triclinic Pt(N3)3(010) slab (#2) | ML-r2SCAN+rVV10 | ionization energy 6.69 eV
triclinic Ca6MnSc(BO3)6(010) slab (#2) | ML-r2SCAN+rVV10 | ionization energy 4.78 eV